Estimates for ideal, clean interfaces

a film of cubic BaZrO₃(110) on cubic BaSnO₃(100) was studied in surrogate r2SCAN+rVV10, where its work of separation equals 1.65 J/m2.
Within surrogate r2SCAN+rVV10, a film of trigonal SiTe₂(101̄0) on tetragonal TiGa₃(112) is found to have a work of separation of 1.1 J/m2.
Within surrogate r2SCAN+rVV10, Pm-3m YZn(110) on Fm-3m LiCl(100) (remark: this method failed a lab check: work of separation) is found to have a work of separation of 0.42 J/m2.
Within surrogate r2SCAN+rVV10, a film of bcc Nb(100) on tetragonal TiH₂(112) is found to have a work of separation of 2.77 J/m2.
Within surrogate r2SCAN+rVV10, a film of hexagonal Tm(0001) on B2 TiTc(100) is found to have a work of separation of 4.03 J/m2.
Within surrogate r2SCAN+rVV10, a film of β-PbF₂(111) on trigonal Ac₂O₃(0001) is found to have a work of separation of 1.32 J/m2.
a film of trigonal MgI₂(0001) on hexagonal Li₃P(101̄0) was studied in surrogate r2SCAN+rVV10, where its work of separation equals 0.17 J/m2.
V(110) in contact with PdSi(011) (MnP type) was studied in surrogate r2SCAN+rVV10 (remark: this method has passed no lab check, and failed one on pairs that react), where its work of separation equals 3.91 J/m2.